Estimated by a model fitted to DFT

## wurtzite GaN, defect pair of a Ca dopant on a Ga site and interstitial N
ML-estimated HSE06 results
remark: shallow levels aren't counted
(+2/+1) CTL above the VBM: 0.87 eV

## rutile SnO₂, defect pair of a Si dopant on a Sn site and a N interstitial
estimated HSE06 results
binding energy ((Si_Sn-Nᵢ)⁺¹ from Si_Sn⁰ + Nᵢ⁺¹, positive = bound): 1.07 eV

## cubic Sc₂O₃ (#206), defect pair of an As dopant on a Sc site and a Fe dopant on a Sc site
ML-predicted HSE06 results
remark: shallow levels aren't counted
(0/-1) CTL above the VBM: 3.15 eV

## 2H-MoS₂, defect pair of a Ni dopant on a Mo site and a W dopant on a Mo site
estimated HSE06 results
remark: shallow levels aren't counted
(-1/-2) CTL above the VBM: 1.08 eV

## C (Fd-3m), As on C's site next to Cl on C's site
ML-estimated HSE06 results
binding energy ((As_C-Cl_C)⁺² from As_C⁺¹ + Cl_C⁺¹, positive = bound): -0.67 eV

## sapphire (Al₂O₃), defect pair of a Fe dopant on an Al site and a Zr dopant on an Al site
ML-HSE06 results
remark: shallow levels aren't counted
(-1/-2) CTL above the VBM: 7.24 eV

## HfSiO4 (I41/amd), Si on O's site next to interstitial Ni
ML-predicted HSE06 results
remark: shallow levels aren't counted
(+8/+6) CTL above the VBM: 1.02 eV

## CuAu-I ordered In₀.₅Ga₀.₅As (#115), defect pair of a N dopant on an As site and a N interstitial, ordered arrangement of the alloy atoms
surrogate HSE06 results
binding energy ((N_As-Nᵢ)⁺¹ from N_As⁰ + Nᵢ⁺¹, positive = bound): 1.03 eV